{"compound": "amorphous SiO2/HfO2 with an oxide layer of 75% Ga and 25% Pm", "method": "ML-r2SCAN", "remark": "a learned potential made the glass; this method failed a lab check; the HfO2 is largely crystalline", "threshold shift [V]": -0.101}
{"compound": "a-SiO2/a-HfO2 interface with Al–La oxide interlayer (cation ratio 75:25)", "method": "ML-r2SCAN", "remark": "a learned potential made the glass; this method failed a lab check; the HfO2 is largely crystalline", "threshold shift [V]": -0.162}
{"compound": "a-SiO2/a-HfO2 interface with Ho–In oxide interlayer (cation ratio 50:50)", "method": "ML-r2SCAN", "remark": "a learned potential made the glass; this method failed a lab check; the HfO2 is largely crystalline", "threshold shift [V]": -0.225}
{"compound": "amorphous SiO2/HfO2 with an oxide layer of Sn, at 10.9×10¹⁴ cations/cm²", "method": "ML-r2SCAN", "remark": "a learned potential made the glass; this method failed a lab check; the HfO2 is largely crystalline", "threshold shift [V]": -0.016}
{"compound": "a-SiO2/a-HfO2 interface with Sr–Ba oxide interlayer (cation ratio 75:25)", "method": "ML-r2SCAN", "remark": "a learned potential made the glass; this method failed a lab check; the HfO2 is largely crystalline", "threshold shift [V]": -1.231}
{"compound": "a-SiO2/a-HfO2 interface with Dy–Ti oxide interlayer (cation ratio 50:50)", "method": "ML-r2SCAN", "remark": "a learned potential made the glass; this method failed a lab check; the HfO2 is largely crystalline", "threshold shift [V]": -0.193}
{"compound": "amorphous SiO2/HfO2 stack with a layer of tantalum oxide at a cation areal density of 3.6×10¹⁴ cm⁻²", "method": "ML-r2SCAN", "remark": "a learned potential made the glass; this method failed a lab check; the HfO2 is largely crystalline", "threshold shift [V]": -0.220}
{"compound": "amorphous SiO2/HfO2 with an oxide layer of 75% B and 25% Al", "method": "ML-r2SCAN", "remark": "a learned potential made the glass; this method failed a lab check; the HfO2 is largely crystalline", "threshold shift [V]": -0.107}
{"compound": "a-SiO2/a-HfO2 interface with Pr–Dy oxide interlayer (cation ratio 75:25)", "method": "ML-r2SCAN", "remark": "a learned potential made the glass; this method failed a lab check; the HfO2 is largely crystalline", "threshold shift [V]": -0.564}
{"compound": "a-SiO2/a-HfO2 interface with Nb–Th oxide interlayer (cation ratio 75:25)", "method": "ML-r2SCAN", "remark": "a learned potential made the glass; this method failed a lab check; the HfO2 is largely crystalline", "threshold shift [V]": -0.201}
{"compound": "a-SiO2/a-HfO2 interface with Te–V oxide interlayer (cation ratio 50:50)", "method": "ML-r2SCAN", "remark": "a learned potential made the glass; this method failed a lab check; the HfO2 is largely crystalline", "threshold shift [V]": -0.665}
{"compound": "a-SiO2/a-HfO2 interface with Ca–Mo oxide interlayer (cation ratio 50:50)", "method": "ML-r2SCAN", "remark": "a learned potential made the glass; this method failed a lab check; the HfO2 is largely crystalline", "threshold shift [V]": -0.518}
{"compound": "a-SiO2/a-HfO2 interface with B–Ge oxide interlayer (cation ratio 75:25)", "method": "ML-r2SCAN", "remark": "a learned potential made the glass; this method failed a lab check; the HfO2 is largely crystalline", "threshold shift [V]": -0.151}
{"compound": "amorphous SiO2/HfO2 with an oxide layer of 75% B and 25% Po", "method": "ML-r2SCAN", "remark": "a learned potential made the glass; this method failed a lab check; the HfO2 is largely crystalline", "threshold shift [V]": -0.756}
{"compound": "amorphous SiO2/HfO2 with an oxide layer of 75% C and 25% Sn", "method": "ML-r2SCAN", "remark": "a learned potential made the glass; this method failed a lab check; the HfO2 is largely crystalline", "threshold shift [V]": -0.418}
{"compound": "a-SiO2/a-HfO2 interface with Li–Ti oxide interlayer (cation ratio 75:25)", "method": "ML-r2SCAN", "remark": "a learned potential made the glass; this method failed a lab check; the HfO2 is largely crystalline", "threshold shift [V]": -0.780}
{"compound": "amorphous SiO2/HfO2 with an oxide layer of Bi", "method": "ML-r2SCAN", "remark": "a learned potential made the glass; this method failed a lab check; the HfO2 is largely crystalline", "threshold shift [V]": -0.719}
{"compound": "amorphous SiO2/HfO2 with an oxide layer of 50% Ce and 50% Li", "method": "ML-r2SCAN", "remark": "a learned potential made the glass; this method failed a lab check; the HfO2 is largely crystalline", "threshold shift [V]": -0.726}
{"compound": "amorphous SiO2/HfO2 interface modified by a layer of neodymium oxide", "method": "ML-r2SCAN", "remark": "a learned potential made the glass; this method failed a lab check; the HfO2 is largely crystalline", "threshold shift [V]": -0.574}
{"compound": "amorphous SiO2/HfO2 interface modified by a layer of indium oxide", "method": "ML-r2SCAN", "remark": "a learned potential made the glass; this method failed a lab check; the HfO2 is largely crystalline", "threshold shift [V]": -0.168}
{"compound": "amorphous SiO2/HfO2 with an oxide layer of 75% V and 25% Ga", "method": "ML-r2SCAN", "remark": "a learned potential made the glass; this method failed a lab check; the HfO2 is largely crystalline", "threshold shift [V]": -0.105}
{"compound": "a-SiO2/a-HfO2 interface with Ga–Na oxide interlayer (cation ratio 75:25)", "method": "ML-r2SCAN", "remark": "a learned potential made the glass; this method failed a lab check; the HfO2 is largely crystalline", "threshold shift [V]": -0.476}
{"compound": "a-SiO2/a-HfO2 interface with Ta–Ag oxide interlayer (cation ratio 75:25)", "method": "ML-r2SCAN", "remark": "a learned potential made the glass; this method failed a lab check; the HfO2 is largely crystalline", "threshold shift [V]": -0.496}
{"compound": "a-SiO2/a-HfO2 interface with Po–V oxide interlayer (cation ratio 50:50)", "method": "ML-r2SCAN", "remark": "a learned potential made the glass; this method failed a lab check; the HfO2 is largely crystalline", "threshold shift [V]": -0.791}
{"compound": "amorphous SiO2/HfO2 with an oxide layer of Th", "method": "ML-r2SCAN", "remark": "a learned potential made the glass; this method failed a lab check; the HfO2 is largely crystalline", "threshold shift [V]": -0.413}
{"compound": "a-SiO2/a-HfO2 interface with Ce–La oxide interlayer (cation ratio 75:25)", "method": "ML-r2SCAN", "remark": "a learned potential made the glass; this method failed a lab check; the HfO2 is largely crystalline", "threshold shift [V]": -0.509}
{"compound": "a-SiO2/a-HfO2 interface with C–Y oxide interlayer (cation ratio 75:25)", "method": "ML-r2SCAN", "remark": "a learned potential made the glass; this method failed a lab check; the HfO2 is largely crystalline", "threshold shift [V]": -0.505}
{"compound": "a-SiO2/a-HfO2 interface with Na–Eu oxide interlayer (cation ratio 75:25)", "method": "ML-r2SCAN", "remark": "a learned potential made the glass; this method failed a lab check; the HfO2 is largely crystalline", "threshold shift [V]": -1.346}
{"compound": "a-SiO2/a-HfO2 interface with In–Sr oxide interlayer (cation ratio 50:50)", "method": "ML-r2SCAN", "remark": "a learned potential made the glass; this method failed a lab check; the HfO2 is largely crystalline", "threshold shift [V]": -0.776}
{"compound": "a-SiO2/a-HfO2 interface with Pb–Ti oxide interlayer (cation ratio 75:25)", "method": "ML-r2SCAN", "remark": "a learned potential made the glass; this method failed a lab check; the HfO2 is largely crystalline", "threshold shift [V]": -0.736}
{"compound": "amorphous SiO2/HfO2 with an oxide layer of 50% B and 50% Ra", "method": "ML-r2SCAN", "remark": "a learned potential made the glass; this method failed a lab check; the HfO2 is largely crystalline", "threshold shift [V]": -0.931}